Estimates for ideal, clean interfaces

When Fd-3m TiW(111) [bcc (111)] on P63mc ZnS(0001)B is calculated with ML-r²SCAN+rVV10 (remark: this method failed a lab check: work of separation), the W$_{sep}$ is 2.94 J/m2. When Cmcm SrSn(001) on Pm-3m YbHg(100) is calculated with ML-r²SCAN+rVV10, the W$_{sep}$ is 1.44 J/m2. We ran ML-r²SCAN+rVV10 on cubic BaS(100)/cubic PbTe(110) and found that its W$_{sep}$ is 0.43 J/m2. When antifluorite Ir$_2$P(100)/cubic TlBr(110) is calculated with ML-r²SCAN+rVV10 (remark: this method failed a lab check: work of separation), the W$_{sep}$ is 1.29 J/m2. When CaF2-type NiSi$_2$(111)/β-Co(111) is calculated with ML-r²SCAN+rVV10, the W$_{sep}$ is 3.48 J/m2. When Fm-3m Au(111) on P-6m2 MoP(0001) is calculated with ML-r²SCAN+rVV10, the W$_{sep}$ is 3.39 J/m2. We ran ML-r²SCAN+rVV10 on Fd-3m Ti2C(111) on Pm-3m TbHg(111) and found that its W$_{sep}$ is 3.16 J/m2. When P3121 GaPO4(10-12) on Immm RbO(011) is calculated with ML-r²SCAN+rVV10, the W$_{sep}$ is 0.82 J/m2. When tetragonal Ta$_2$Ni(101)/orthorhombic BaCO$_3$(001) is calculated with ML-r²SCAN+rVV10 (remark: this method failed a lab check: work of separation), the W$_{sep}$ is 1 J/m2. When P-6m2 WC(10-10) on F-43m CdS(110) is calculated with ML-r²SCAN+rVV10 (remark: this method failed a lab check: work of separation), the W$_{sep}$ is 1.07 J/m2. When P42/mnm RuO2(110) on Fm-3m LaP(100) is calculated with ML-r²SCAN+rVV10 (remark: this method failed a lab check: work of separation), the W$_{sep}$ is 1.93 J/m2. We ran ML-r²SCAN+rVV10 on trigonal Sb$_2$Te(0001)/tetragonal BiOF(001) (remark: this method failed a lab check: work of separation) and found that its W$_{sep}$ is 0.28 J/m2. When hexagonal GaN(10$\bar{1}$0)/orthorhombic CdP$_2$(100) is calculated with ML-r²SCAN+rVV10, the W$_{sep}$ is 1.34 J/m2. When cubic BaZrO$_3$(110)/half-Heusler TaRuSb(110) is calculated with ML-r²SCAN+rVV10, the W$_{sep}$ is 2.42 J/m2. When cubic GaP(110)/cubic KBr(110) is calculated with ML-r²SCAN+rVV10, the W$_{sep}$ is 0.3 J/m2. When 3C-Ag(100)/Cu3Au-type NbIr$_3$(110) is calculated with ML-r²SCAN+rVV10, the W$_{sep}$ is 3.41 J/m2. When tetragonal Mo$_2$B(001)/cubic VN(100) is calculated with ML-r²SCAN+rVV10, the W$_{sep}$ is 4.23 J/m2. When tetragonal Cu$_2$CdSiTe$_4$(110)/cubic GaSb(110) is calculated with ML-r²SCAN+rVV10, the W$_{sep}$ is 0.67 J/m2. We ran ML-r²SCAN+rVV10 on cubic ZnSe(110)/orthorhombic perovskite YScO$_3$(100) and found that its W$_{sep}$ is 1.17 J/m2. When Pm-3m LaPd3(100) on P42/ncm AuBr(001) is calculated with ML-r²SCAN+rVV10 (remark: this method failed a lab check: work of separation), the W$_{sep}$ is 1.2 J/m2. We ran ML-r²SCAN+rVV10 on cubic CaS(100)/hexagonal CuScO$_2$(11$\bar{2}$0) and found that its W$_{sep}$ is 1.1 J/m2. When monoclinic Nb$_6$C$_5$(11$\bar{1}$)/tetragonal FePt(001) is calculated with ML-r²SCAN+rVV10, the W$_{sep}$ is 3.76 J/m2. When MgCu2-type ScNi$_2$(111)/cubic CuI(110) is calculated with ML-r²SCAN+rVV10 (remark: this method failed a lab check: work of separation), the W$_{sep}$ is 1.8 J/m2. When hexagonal NiAs(10$\bar{1}$1)/hexagonal Hf(0001) is calculated with ML-r²SCAN+rVV10, the W$_{sep}$ is 4.01 J/m2. When cubic LaNi$_2$(110)/cubic ScAl$_3$(111) is calculated with ML-r²SCAN+rVV10, the W$_{sep}$ is 2.86 J/m2. When tetragonal TaAs(103)/tetragonal YB$_4$(100) is calculated with ML-r²SCAN+rVV10, the W$_{sep}$ is 1.97 J/m2. When face-centered cubic Al(111)/hexagonal Zr(10$\bar{1}$0) is calculated with ML-r²SCAN+rVV10, the W$_{sep}$ is 3.12 J/m2. When cubic Co$_2$MnGa(111)/rhombohedral MoB$_2$(10$\bar{1}$1) is calculated with ML-r²SCAN+rVV10, the W$_{sep}$ is 5.1 J/m2. We ran ML-r²SCAN+rVV10 on P63/m Nb3S4(10-10) on Pa-3 PdSb2(100) and found that its W$_{sep}$ is 1.32 J/m2. When hexagonal VB$_2$(10$\bar{1}$1)/tetragonal MoSi$_2$(110) is calculated with ML-r²SCAN+rVV10, the W$_{sep}$ is 3.36 J/m2. When Fm-3m TiC(100) on P-6m2 TaN(10-11) is calculated with ML-r²SCAN+rVV10, the W$_{sep}$ is 3.6 J/m2. When rhombohedral SrSn$_2$As$_2$(0001)/Co2Si-type Ni$_2$Ge(001) is calculated with ML-r²SCAN+rVV10, the W$_{sep}$ is 1.83 J/m2.